Learned estimates of DFT results for real and hypothetical materials (not first-principles results).

A fluorine-for-selenium substitution (FSe) in GaAsSe (space group Pbam) was studied in ML-r²SCAN+rVV10 with HSE06 band edges (remark: further charges may be stable), where its transition level above valence band (+1/0) equals 0.78 eV.
A fluorine-for-oxygen substitution (F_{O}) in TaVO5 (space group P21/c) was studied in ML-HSE06 (remark: further charges may be stable), where its transition level above valence band (+1/0) equals 3.04 eV.
Within ML-HSE06, V on Cu's site in Sr2CuGaO3S (space group P4/nmm) (remark: further charges may be stable) is found to have a transition level above valence band (+1/0) of 1.69 eV.
A niobium-for-tin substitution (NbSn) in Mg2Sn2AsP3 (space group R-3m) was studied in ML-r²SCAN with HSE06 band edges (remark: further charges may be stable), where its transition level above valence band (+1/0) equals 0.53 eV.
Within ML-DD-RSH-CAM, a hydrogen interstitial defect (H_{i}) in Na2HgO2 (space group I4/mmm) (remark: further charges may be stable) is found to have a transition level above valence band (+1/0) of 3.44 eV.
Within ML-r²SCAN with HSE06 band edges, a chlorine-for-fluorine substitution (ClF) in magnesium fluoride (MgF2) (space group P42/mnm) (remark: further charges may be stable) is found to have a transition level above valence band (+1/0) of 1.73 eV.
The germanium vacancy (VGe) in Mg2Ge2AsP3 (space group C2) was studied in ML-HSE06 (remark: further charges may be stable), where its transition level above valence band (+1/0) equals 0.40 eV.
Ni on Cu's site in Cu3PS4 (space group Pmn21) was studied in ML-HSE06 (remark: further charges may be stable), where its transition level above valence band (+1/0) equals 0.47 eV.
Within ML-r²SCAN with HSE06 band edges, O vacancy in Gd2O3 (space group Ia-3) (remark: further charges may be stable) is found to have a transition level above valence band (+1/0) of 4.06 eV.
Within ML-HSE06, interstitial N in Sr7SnN6 (space group Pbcn) (remark: further charges may be stable) is found to have a transition level above valence band (+1/0) of 1.37 eV.
A gadolinium-for-sodium substitution (GdNa) in NaAlGa2Fe2Po6 (space group I-42d) was studied in ML-HSE06 (remark: further charges may be stable; 4f levels left out), where its transition level above valence band (+1/0) equals 0.86 eV.
A gadolinium-for-tungsten substitution (GdW) in tungsten telluride (WTe2) (space group P63/mmc) was studied in ML-r²SCAN+rVV10 with HSE06 band edges (remark: further charges may be stable; 4f levels left out), where its transition level above valence band (+1/0) equals 0.17 eV.